Output of a DFT surrogate (not calculations).

With ML-r²SCAN+rVV10, we obtain for the (101) surface of PbO2 in I41/amd a surface energy of 0.72 J/m².
With ML-DFT-r2SCAN, we obtain for the (110) surface of Au2SiO5 in Pnnm a surface energy of 0.50 J/m².
Calculations on a H4Zr2C2OF2(031) slab in Imm2 with ML-r²SCAN+rVV10 yield a surface energy of 0.71 J/m².
Calculations on the (10-1) surface of (HBr)(Br2) in P21/c with ML-r²SCAN+rVV10 yield a surface energy of 0.13 J/m².
Calculations on a (30-32)-oriented surface of scandium platinum germanide (ScPtGe) in P-62m with ML-DFT-r2SCAN yield a surface energy of 1.46 J/m².
Calculations on the (112) surface of CsTbO4 in P4/nbm with ML-DFT-r2SCAN yield a surface energy of 0.46 J/m².
With ML-r²SCAN+rVV10, we obtain for a Rb2Li2PO3F3(10-10) slab in P6_3mc a surface energy of 0.41 J/m².
With ML-DFT-PBEsol, we obtain for a (-211)-oriented surface of Ag13V2 intermetallic in P-1 a surface energy of 1.16 J/m².